Machine-learning estimates, not calculations

hexagonal Zr5Si3(0001) on top of hexagonal TaSi2(0001)
functional: ML-predicted r²SCAN+rVV10
work of separation: 3.9 J/m^2

cubic Rh(110) on top of tetragonal InGaP2(100) [zincblende (110)]
functional: ML-predicted r²SCAN+rVV10
remark: this method failed a lab check: work of separation
work of separation: 3.4 J/m^2

P-3m1 Ac2O3(0001) on P-421m AgYTe2(101)
functional: ML-predicted r²SCAN+rVV10
work of separation: 1.2 J/m^2

Pm-3m NdB6(111) on P63/mmc NbSe2(0001)
functional: ML-predicted r²SCAN+rVV10
work of separation: 0.8 J/m^2

P-3m1 Co2AlSi2(0001) on Fm-3m Rh2P(111)
functional: ML-predicted r²SCAN+rVV10
work of separation: 3.7 J/m^2

hexagonal TiB2(0001) on top of cubic Al(100)
functional: ML-predicted r²SCAN+rVV10
work of separation: 4.2 J/m^2

hexagonal NbSe2(0001) on top of hexagonal Ti5Si3(0001)
functional: ML-predicted r²SCAN+rVV10
work of separation: 2.1 J/m^2

rhombohedral PtTe(0001) on top of hexagonal Nb5N6(0001)
functional: ML-predicted r²SCAN+rVV10
work of separation: 1.7 J/m^2

hexagonal Hf2S(0001) on top of cubic ScF3(110)
functional: ML-predicted r²SCAN+rVV10
remark: this method failed a lab check: work of separation
work of separation: 1.3 J/m^2

cubic Mo(100) on top of orthorhombic NbB(010)
functional: ML-predicted r²SCAN+rVV10
work of separation: 7.4 J/m^2

P63/mmc Cd(10-10) on Fm-3m Rh(100)
functional: ML-predicted r²SCAN+rVV10
work of separation: 3.5 J/m^2

hexagonal YGa2(10-11) on top of tetragonal Ti5Se4(100)
functional: ML-predicted r²SCAN+rVV10
work of separation: 1.1 J/m^2

hexagonal Tm(0001) on top of cubic BeS(111)B
functional: ML-predicted r²SCAN+rVV10
remark: this method failed a lab check: work of separation
work of separation: 2.1 J/m^2

tetragonal PdS(101) on top of trigonal MgCl2(0001)
functional: ML-predicted r²SCAN+rVV10
work of separation: 0.2 J/m^2

Fd-3m SrPd2(110) on Pnnm FeP2(101)
functional: ML-predicted r²SCAN+rVV10
remark: this method failed a lab check: work of separation
work of separation: 2.6 J/m^2

cubic GaSb(100) on top of cubic CdSe(100)
functional: ML-predicted r²SCAN+rVV10
work of separation: 1 J/m^2

Pm-3m NiAl(110) on Pnma Ni2Ge(100)
functional: ML-predicted r²SCAN+rVV10
work of separation: 3 J/m^2

P4mm BaTiO3(110) on Fm-3m K2PdCl6(110)
functional: ML-predicted r²SCAN+rVV10
work of separation: 0.5 J/m^2

hexagonal AlB2(0001) on top of hexagonal HfB2(0001)
functional: ML-predicted r²SCAN+rVV10
work of separation: 6.9 J/m^2

film of Ag(111) on molybdenum disilicide-structured WSi2(101)
functional: ML-predicted r²SCAN+rVV10
remark: this method has passed no lab check, and failed one on pairs that react
work of separation: 2.2 J/m^2

trigonal TiS2(0001) on top of rhombohedral CuRhO2(10-14)
functional: ML-predicted r²SCAN+rVV10
work of separation: 0.4 J/m^2

hexagonal NbN(10-11) on top of tetragonal Y2BiO2(001)
functional: ML-predicted r²SCAN+rVV10
work of separation: 2.4 J/m^2

I-42m Cu2ZnGeS4(001) on P63/mmc MoS2(0001)
functional: ML-predicted r²SCAN+rVV10
work of separation: 0.4 J/m^2

Fm-3m TaN(100) on R-3m RbNdSe2(0001)
functional: ML-predicted r²SCAN+rVV10
remark: this method failed a lab check: work of separation
work of separation: 0.3 J/m^2